Q: What does ML-r²SCAN give for the (0001) surface of YGeO (space group R-3m)?
A: The E_vac − E_VBM is 2.92 eV.

Task: estimate the ML-r²SCAN result for NaCu₂Ga₃ (space group Cmcm, no. 63).
Answer: ωp 3.93 eV

Task: estimate the ML-r2SCAN with HSE06 band edges result for S on the B site in AgBSeS (space group Cc, no. 9) (remark: further charges may be stable).
Answer: acceptor ionization energy (0/−) 0.81 eV

Q: What does an ML model of a dielectric-dependent hybrid + SOC give for the BaHf₀.₇₅Ti₀.₂₅O₃–PbZrO₃ heterointerface, strained to BaSn₀.₇₅Ge₀.₂₅O₃ (001) (remark: this method failed a lab check)?
A: The valence band discontinuity ΔEv (positive if higher in BaHf₀.₇₅Ti₀.₂₅O₃) is -0.97 eV.

Q: What does ML-r²SCAN give for SrAu₆In₄(100) surface (space group I4₁md, no. 109)?
A: The electron work function is 4.05 eV.

Q: What does ML-r²SCAN give for Mn4WGe3N8 (space group I4/mmm)?
A: The incompressibility is 189 GPa.

Q: What does ML-r2SCAN+rVV10 give for C₁₀H₁₅Cl (space group P1̄, no. 2)?
A: The electron effective mass is 4.2 mₑ.

Task: estimate the ML-r2SCAN+rVV10 result for Sn₀.₀₇Bi₀.₀₇Sb₀.₂₈Se₀.₅₈ glass (remark: a learned potential made the glass).
Answer: formation energy per atom (E_form) -0.23 eV/atom

Q: What does ML-HSE06 give for Cs₃VO(CO₃)(O₂)₂(010) surface (space group Cm, no. 8) (from the bulk band edges)?
A: The E_vac − E_VBM is 5.19 eV.

Q: What does ML-r²SCAN give for a crystalline Ru₃Nb electrode on Al₂O₃ (remark: a learned potential made the glass)?
A: The ideal work of separation with unrelaxed surfaces is 2.31 J/m^2.

Task: estimate the ML-r2SCAN+rVV10 result for amorphous Se78Sn18Zn4 oxide (remark: a learned potential made the glass).
Answer: formation energy per atom (E_form) -1.22 eV/atom

Q: What does ML-r2SCAN with HSE06 band edges give for N at the S position in AgLaGeS₄ (space group I4̄, no. 82) (in the growth that favours it most) (remark: further charges may be stable)?
A: The defect formation enthalpy with the Fermi energy at midgap is 2.52 eV.

Task: estimate the ML-r2SCAN with HSE06 band edges result for CdZnTe₂(001) with a CaMg₂ overlayer (remark: this method failed a lab check).
Answer: electron injection barrier 0.07 eV

Task: estimate the ML model of a dielectric-dependent hybrid + SOC result for the AgNbO₃–KNbO₃ heterointerface, strained to SrSn₀.₅Ti₀.₅O₃ (001) (remark: this method failed a lab check).
Answer: valence band discontinuity ΔEv (positive if higher in AgNbO₃) 0.66 eV

Q: What does ML-r²SCAN give for CaAg on SiGe(110)?
A: The interfacial energy is -0.12 J/m^2.

Q: What does ML-r²SCAN give for a dilute P solute in bcc Cr?
A: The enthalpy of dissolution of the solute from its elemental form is -0.10 eV.